Task: estimate the ML-r²SCAN+rVV10 result for AlPSiSn (R3m) (temperature: 300).
Answer: κL (avg., isotopically pure, 300 K, r2SCAN-BTE) 48 W/(m K)

Q: What does ML-r²SCAN+rVV10 give for As5S11Sn3Sr5 (P-1)?
A: The κL (avg., isotopically pure, 300 K, r2SCAN-BTE) is 0.81 W/(m K).

Q: What does ML-r²SCAN give for Y2ZnTiO6 (P21/c)?
A: The κL (avg., isotopically pure, 300 K, r2SCAN-BTE) is 3.9 W/(m K).

Task: estimate the ML-r²SCAN result for N2O6Sn (Pca21).
Answer: κL (avg., isotopically pure, 300 K, r2SCAN-BTE) 1.02 W/(m K)

Task: estimate the ML-r²SCAN+rVV10 result for As8K8La3Li4Y (Cmce) (absolute temperature 300 K).
Answer: isotopically pure lattice thermal conductivity 1.20 W/(m K)

Q: What does ML-r²SCAN+rVV10 give for AsPTe3 (P21/c) (temperature: 300)?
A: The κL (avg., isotopically pure, 300 K, r2SCAN-BTE) is 0.92 W/(m K).

Q: What does ML-r²SCAN give for ordered Ba0.25Ca0.75Se (P4/mmm) (absolute temperature 300 K)?
A: The isotopically pure lattice thermal conductivity is 4.4 W/(m K).

Q: What does ML-r²SCAN+rVV10 give for RbScSrSe3 (Cmcm)?
A: The κL (avg., isotopically pure, 300 K, r2SCAN-BTE) is 1.44 W/(m K).

Q: What does ML-r²SCAN+rVV10 give for F4MgO4SiTl3Y (P3m1) (absolute temperature 300 K)?
A: The isotopically pure lattice thermal conductivity is 1.08 W/(m K).

Task: estimate the ML-r²SCAN result for MgRuSi (Fdd2).
Answer: κL (avg., isotopically pure, 300 K, r2SCAN-BTE) 9.1 W/(m K)

Q: What does ML-r²SCAN give for molybdenum trioxide (R-3c) (absolute temperature 300 K)?
A: The isotopically pure lattice thermal conductivity is 8.0 W/(m K).

Q: What does ML-r²SCAN+rVV10 give for Cu2HgGeS4 (I-42m)?
A: The κL (avg., isotopically pure, 300 K, r2SCAN-BTE) is 1.73 W/(m K).

Q: What does ML-r²SCAN+rVV10 give for BiLi2Se3 (P-1) (temperature: 300)?
A: The κL (avg., isotopically pure, 300 K, r2SCAN-BTE) is 0.84 W/(m K).

Q: What does ML-r²SCAN+rVV10 give for In2O6TiZn (R3) (absolute temperature 300 K)?
A: The isotopically pure lattice thermal conductivity is 5.5 W/(m K).

Q: What does ML-r²SCAN give for InO9WY3 (C2221) (absolute temperature 300 K)?
A: The isotopically pure lattice thermal conductivity is 2.13 W/(m K).

Q: What does ML-r²SCAN give for Np4PuS10 (I4/m) (temperature: 300)?
A: The κL (avg., isotopically pure, 300 K, r2SCAN-BTE) is 3.9 W/(m K).

Q: What does ML-r²SCAN give for F30MgRb7Sc7 (P-62m)?
A: The κL (avg., isotopically pure, 300 K, r2SCAN-BTE) is 1.05 W/(m K).

Task: estimate the ML-r²SCAN result for Ca2CdO3 (Cmc21) (temperature: 300).
Answer: κL (avg., isotopically pure, 300 K, r2SCAN-BTE) 11.0 W/(m K)

Task: estimate the ML-r²SCAN result for BiS6Y3 (P21/m).
Answer: κL (avg., isotopically pure, 300 K, r2SCAN-BTE) 1.26 W/(m K)

Q: What does ML-r²SCAN+rVV10 give for BaTlGa2S3 (C2/m)?
A: The κL (avg., isotopically pure, 300 K, r2SCAN-BTE) is 0.84 W/(m K).

Task: estimate the ML-r²SCAN result for LuMg6NaS8 (P-3m1) (temperature: 300).
Answer: κL (avg., isotopically pure, 300 K, r2SCAN-BTE) 9.9 W/(m K)

Task: estimate the ML-r²SCAN result for aluminum antimonide (P63mc).
Answer: κL (avg., isotopically pure, 300 K, r2SCAN-BTE) 50 W/(m K)

Q: What does ML-r²SCAN give for LiSi2O3N (Pc)?
A: The κL (avg., isotopically pure, 300 K, r2SCAN-BTE) is 13.4 W/(m K).

Task: estimate the ML-r²SCAN result for Bi3O9SbTi (P21) (absolute temperature 300 K).
Answer: isotopically pure lattice thermal conductivity 1.50 W/(m K)